Surrogate-model predictions

estimated r²SCAN+rVV10 predicts that tetragonal iron platinum (001)/palmierite-type strontium orthovanadate (0001) (remark: this method failed a lab check: work of separation) has a W_sep of 0.96 J/m2.
estimated r²SCAN+rVV10 gives P63/mmc GaS(0001) on Fd-3m C(100) a W_sep of 0.72 J/m2.
estimated r²SCAN+rVV10 gives monoclinic lanthanum niobate (110)/trigonal magnesium bromide (0001) a W_sep of 0.3 J/m2.
estimated r²SCAN+rVV10 predicts that cubic LaRh2(100)/kesterite-type Cu2ZnGeTe4(001) (remark: this method failed a lab check: work of separation) has a W_sep of 2.44 J/m2.
estimated r²SCAN+rVV10 gives cubic niobium-tin(100)/face-centered cubic palladium(110) a W_sep of 5.01 J/m2.
estimated r²SCAN+rVV10 gives orthorhombic magnesium germanium nitride (100)/rhombohedral cesium dichloroiodide (01-12) a W_sep of 0.49 J/m2.
estimated r²SCAN+rVV10 predicts that cubic LuMg(110)/rhombohedral RbDyO2(10-14) (remark: this method failed a lab check: work of separation) has a W_sep of 1.39 J/m2.
estimated r²SCAN+rVV10 gives cubic ZrRu(110)/tetragonal zirconium trialuminide (101) a W_sep of 3.43 J/m2.
estimated r²SCAN+rVV10 predicts that hexagonal titanium diboride (10-11)/orthorhombic palladium diselenide (001) (remark: this method failed a lab check: work of separation) has a W_sep of 1.55 J/m2.
estimated r²SCAN+rVV10 predicts that P42/mnm SnO2(100) on Fm-3m Ar(111) has a W_sep of 0.16 J/m2.
estimated r²SCAN+rVV10 gives face-centered cubic gold(100)/tetragonal V3B2(100) a W_sep of 4.06 J/m2.
estimated r²SCAN+rVV10 predicts that trigonal GST(0001)/B1 magnesium oxide (100) has a W_sep of 0.28 J/m2.
estimated r²SCAN+rVV10 predicts that Fm-3m Ir(110) on Pnma Co2Si(101) has a W_sep of 5.74 J/m2.
estimated r²SCAN+rVV10 gives hcp erbium(0001)/tetragonal NbRu(111) a W_sep of 4.15 J/m2.
estimated r²SCAN+rVV10 gives tetragonal copper gallium sulfide (110)/γ-Sr2GeSe4(010) a W_sep of 0.66 J/m2.
estimated r²SCAN+rVV10 predicts that hexagonal CaIn2P2(0001)/hexagonal gallium nitride (10-10) has a W_sep of 1.54 J/m2.